A fitted model's guesses (not first-principles results).

With ML-r2SCAN+rVV10, we obtain for rhombohedral Rb4BaBr6 (space group R-3c) an electron effective mass of 0.40 m_e.

Calculations on orthorhombic Ba3PtSb2 (space group Pnma) with ML-r²SCAN yield an electron effective mass of 0.71 m_e.

With ML-r2SCAN+rVV10, we obtain for triclinic Pu7Tl7InAsSe31 (space group P-1) an electron effective mass of 10.9 m_e.

With ML-r²SCAN, we obtain for orthorhombic Sr2ZnSbP (space group Cmc21) an electron effective mass of 0.49 m_e.

With ML-r2SCAN+rVV10, we obtain for orthorhombic Ba2OCl2 (space group Ibam) an electron effective mass of 0.57 m_e.

Calculations on tetragonal AgTl2NbS4 (space group I-42m) with ML-r2SCAN+rVV10 yield an electron effective mass of 1.18 m_e.

With ML-r²SCAN, we obtain for monoclinic CsSn2AsH6S2 (space group C2/c) an electron effective mass of 0.47 m_e.

With ML-r2SCAN+U, we obtain for monoclinic Li2TlCl4 (space group C2/c) an electron effective mass of 1.98 m_e.

Calculations on monoclinic Cs2Rb2Tl2Mo3Au3F24 (space group P21/c) with ML-r2SCAN+U+rVV10 yield an electron effective mass of 19.7 m_e.

Calculations on orthorhombic Pb2Sb2S5 (space group Pnma) with ML-r2SCAN+rVV10 yield an electron effective mass of 0.45 m_e.

With ML-r2SCAN+rVV10, we obtain for triclinic C6H15ClN2S (space group P-1) an electron effective mass of 4.4 m_e.

Calculations on cubic Ag2LiLaF6 (space group Fm-3m) with ML-r²SCAN yield an electron effective mass of 0.59 m_e.

Calculations on triclinic MnAlFe2F11 (space group P1) with ML-r2SCAN+U yield an electron effective mass of 23.6 m_e.

Calculations on trigonal tristrontium diphosphide (space group P-3m1) with ML-r2SCAN+rVV10 yield an electron effective mass of 0.52 m_e.

With ML-r2SCAN+rVV10, we obtain for tetragonal Ca8As5Cl (space group I-4) an electron effective mass of 1.08 m_e.

With ML-r²SCAN, we obtain for monoclinic Na2MnO2 (space group P21/c) an electron effective mass of 0.42 m_e.

Calculations on orthorhombic BiFe3O6 (space group Pbcm) with ML-r2SCAN+U yield an electron effective mass of 6.8 m_e.

Calculations on cubic Ag4(SeO4)Te (space group P213) with ML-r²SCAN yield an electron effective mass of 0.30 m_e.

Calculations on monoclinic BaMoSe4 (space group P21/c) with ML-r2SCAN+rVV10 yield an electron effective mass of 1.93 m_e.

With ML-r2SCAN+rVV10, we obtain for monoclinic CsKInGaBr2Cl2 (space group P2/m) an electron effective mass of 0.69 m_e.

With ML-r2SCAN+rVV10, we obtain for triclinic C14H11N3O5 (space group P-1) an electron effective mass of 7.8 m_e.

Calculations on La3ONSe2 (space group C2/m) with ML-r²SCAN yield an electron effective mass of 1.10 m_e.

Calculations on hexagonal CsMnIrH6 (space group P6322) with ML-r²SCAN yield an electron effective mass of 1.18 m_e.

Calculations on triclinic C4H6N2O4S (space group P-1) with ML-r2SCAN+rVV10 yield an electron effective mass of 6.3 m_e.

With ML-r2SCAN+rVV10, we obtain for orthorhombic LiSr2PaS5 (space group Cmc21) an electron effective mass of 11.9 m_e.

With ML-r²SCAN, we obtain for monoclinic Ag3Ge2Si3P6 (space group C2/m) an electron effective mass of 0.34 m_e.

Calculations on monoclinic NaYAs2O7 (space group C2) with ML-r²SCAN yield an electron effective mass of 0.51 m_e.

Calculations on orthorhombic Cs2CuCl3 (space group Pnma) with ML-r2SCAN+rVV10 yield an electron effective mass of 0.42 m_e.

With ML-r²SCAN, we obtain for orthorhombic In3Sn3AsO13 (space group Aea2) an electron effective mass of 0.222 m_e.

Calculations on monoclinic PtTeO3 (space group P21/m) with ML-r2SCAN+rVV10 yield an electron effective mass of 1.09 m_e.

Calculations on rhombohedral In6IrO12 (space group R-3) with ML-r2SCAN+rVV10 yield an electron effective mass of 10.5 m_e.

Calculations on monoclinic RbLiNpS3 (space group P2/c) with ML-r2SCAN+rVV10 yield an electron effective mass of 10.6 m_e.